A fitted model's guesses for real and hypothetical materials (not first-principles results).

ML-r2SCAN predicts that CdZnO₂ [Pna2₁] has a static dielectric constant of 11.0.
ML-r2SCAN gives Ba₂VZnPO₈ [C2/m] a static dielectric constant of 11.3.
ML-r²SCAN+U and HSE06 predicts that K3FeO3 [C2/m] has a static dielectric constant of 8.5.
ML-r2SCAN predicts that K₂Dy₄Cu₄S₉ [C2/m] has a static dielectric constant of 14.2.
ML-r²SCAN0 predicts that BaAl₂Si₂O₈ [P3̄m1] has a static dielectric constant of 6.6.
ML-r²SCAN and r²SCAN+rVV10 gives Ga2AlTe3 [C2/m] a static dielectric constant of 9.9.
ML-r2SCAN predicts that ZnAl2Te4 [I-42m] has a static dielectric constant of 9.7.
ML-HSE06 gives GdSn22SbO48 [Cm] a static dielectric constant of 11.6.
ML-PBEsol+U predicts that KLiF2 [C2/c] has a static dielectric constant of 6.7.
ML-r2SCAN predicts that Ba₃Sr₃Se₂O₁₂ [P1̄] has a static dielectric constant of 17.3.
ML-r2SCAN gives Li₅BS₄ [Pmmn] a static dielectric constant of 7.9.
ML-r²SCAN and r²SCAN+rVV10 gives BiScSe3 [R3m] a static dielectric constant of 29.7.
ML-r2SCAN gives NaLi₂SF [P3m1] a static dielectric constant of 7.7.
ML-r²SCAN and HSE06 predicts that Gd2Ta2O9 [P-1] has a static dielectric constant of 17.8.
ML-r2SCAN predicts that TlO₂ [P2₁/c] has a static dielectric constant of 17.5.
ML-r²SCAN and r²SCAN+rVV10 predicts that Li₃Pb₂USe₆ [C2/m] has a static dielectric constant of 37.1.
ML-r²SCAN and PBEsol+U gives Cu2MnSiS4 [I-42m] a static dielectric constant of 9.5.
ML-r²SCAN+U and HSE06 gives Sr₂ZnPtO₅ [C2] a static dielectric constant of 13.5.
ML-r²SCAN and r²SCAN+rVV10 gives Ca6TeSe3S2 [Cmcm] a static dielectric constant of 11.3.
ML-r²SCAN+U and HSE06 gives MnB₂S₄ [P2₁/c] a static dielectric constant of 9.2.
ML-r²SCAN0 predicts that Pr₃Al₆GaO₁₅ [Cmc2₁] has a static dielectric constant of 11.2.
ML-r2SCAN predicts that Ac₂PaPuN₆ [P2₁/c] has a static dielectric constant of 45.2.
ML-r2SCAN predicts that Rh₂O₂S [P3̄m1] has a static dielectric constant of 18.2.
ML-r2SCAN predicts that LiGd₂V₂O₁₁ [P2₁/c] has a static dielectric constant of 10.8.